* La3Sc6Al7Ga (Cm, #8): ML-r²SCAN E_f -0.44 eV/atom
* In0.1875Al0.125Ga0.6875As/Si heterojunction, coherently strained to (001)-oriented InP: ML-HSE06 with spin–orbit coupling (remark: this method failed a lab check) CBM of Si relative to In0.1875Al0.125Ga0.6875As -0.38 eV
* 4H-SiC covered by Al0.5Zr0.5N1.17: ML-r²SCAN with hybrid band edges (remark: a learned potential made the glass; this method failed a lab check) conduction band offset (CBO, barrier for electrons) -0.33 eV
* non-crystalline Ge0.22Si0.39Se0.39: ML-r²SCAN+rVV10 (remark: a learned potential made the glass) density 3.78 g cm⁻³
* Fd-3m LiGa(110) on P4/nmm WO3(001), fit 2: ML-r²SCAN+rVV10 with HSE06 band edges (remark: this method failed a lab check) Schottky barrier to the conduction band -0.83 eV
* Hf2SnP (R3m): ML-r²SCAN predicted Eg 0.00 eV
* CoAl(110) on top of BaWO4(101): ML-r²SCAN+rVV10 with HSE06 band edges Schottky barrier to the conduction band 2.32 eV
* R3m InSe(0001) on C2/c Ta2O5(100): ML-r²SCAN+rVV10 (remark: this method failed a lab check) ideal work of separation 0.29 J m-2
* cubic ScAs(100) on top of γ-AgI(110): ML-r²SCAN+rVV10 with HSE06 band edges (remark: this method failed a lab check) Schottky barrier to the conduction band 0.98 eV
* amorphous Si77Ti17Na6 oxide: ML-r²SCAN+rVV10 (remark: a learned potential made the glass) density 2.40 g cm⁻³
* InGaAs (In fraction 0.5)/MgSe heterojunction, coherently strained to (001)-oriented InP: ML-HSE06 with spin–orbit coupling (remark: this method failed a lab check) CBM of MgSe relative to In0.5Ga0.5As 1.02 eV
* CuPd(110) on Ti-ended Ti2AlC(0001) (211 MAX structure): ML-r²SCAN+rVV10 (remark: this method failed a lab check) ideal work of separation 4.95 J m-2
* cubic Ir(110) on top of cubic SrTiO3(100): ML-r²SCAN+rVV10 with HSE06 band edges (remark: this method failed a lab check) Schottky barrier to the conduction band 0.65 eV
* β-LuGaO3/β-AlIn0.25Ga0.75O3 on β-Al0.5In0.25Ga1.25O3(001): an ML model of a dielectric-dependent hybrid with spin–orbit coupling (remark: this method failed a lab check) VBM of β-LuGaO3 relative to β-AlIn0.25Ga0.75O3 0.39 eV
* NbCu2Rh5Se2S8 (P6_3mc, #186): ML-r²SCAN+rVV10 E_f -0.63 eV/atom
* amorphous Si81Mo12Zr7 oxide: ML-r²SCAN+rVV10 (remark: a learned potential made the glass) elastic modulus (E) 62 GPa
* Ba3Al10Sn2 (P6/mmm, #191): ML-r²SCAN rigidity modulus 28.2 GPa
* Cs2BaLi2ZnSe4 (P1): ML-r²SCAN average electron effective mass 0.36 m₀
* InAlCO (R-3m, #166): ML-r²SCAN average electron effective mass 0.201 m₀
* Al2SiO5 (Pnnm, #58), O_{i} defect: ML-HSE (remark: further charges may be stable) E(1-/0) - E_VBM 2.68 eV
* Ni3SnSb8 (R-3, #148): ML-r²SCAN Drude plasma energy ħΩ_p 3.31 eV
* non-crystalline Si0.61Sn0.28Ba0.11O1.89: ML-r²SCAN (remark: a learned potential made the glass) static relative permittivity εr 7.34
* GeLa3Al8 (P3m1, #156): ML-r²SCAN predicted Eg 0.00 eV
* Am2TcCl7 (R-3, #148): ML-r²SCAN+rVV10 hole effective mass 19.0 m₀
* amorphous Si85Ge12Hf3 oxide: ML-r²SCAN with HSE06's shift (remark: a learned potential made the glass; this method failed a lab check) predicted Tauc-plot optical bandgap 6.42 eV
* Pt4Ga7 (P-43m, #215): ML-r²SCAN bulk modulus K 135 GPa
* CsNaAl2Te2S2 (P-1, #2): ML-r²SCAN+rVV10 E_f -1.16 eV/atom
* Ba4Sb2Te (Pnma), (001) surface: ML-r²SCAN+rVV10 ionization energy 2.82 eV
* ZnSSe (Se fraction 0.3125)/Al0.6875Ga0.3125As0.125P0.875 heterojunction, coherently strained to (110)-oriented In0.03Al0.97P: ML-HSE06 with spin–orbit coupling (remark: this method failed a lab check) CBM of Al0.6875Ga0.3125As0.125P0.875 relative to ZnS0.6875Se0.3125 -0.14 eV
* V2N (P-31m, #162): ML-GGA-PBEsol intrinsic resistivity at 300 K 32.0 μΩ-cm
* TiSrO4 (Pmn2_1, #31): ML-r²SCAN+U and HSE06 ε(0) 15.5
* CuP2O4 (P42/mbc), Cu migration by the vacancy mechanism, charge: 2, path: the easiest: ML-HSE06 on a learned potential's paths Em 0.88 eV